Properties predicted by machine learning for known or invented materials:

At the ML-r2SCAN+U level, KLaBiSb3O11 [P23, no. 195] shows an effective hole mass of 5.5 m_e. According to an ML model of the study of adsorption in HSE06+D4 (starting from r2SCAN's structures), the (021) face of Na2ZnPtTi2O8 [C2221, no. 20] has a ΔE_ads(NH3) at the HSE06-D4 level of -1.91 eV. According to ML-r2SCAN+rVV10, La3MoSbTe3 [Pmm2, no. 25] has a predicted E_gap of 0.00 eV. At the ML-RPBE level, the (10-12) face of MnAu2Ga [P63/mmc, no. 194] shows a chlorine adsorption energy calculated with the RPBE functional of -1.02 eV.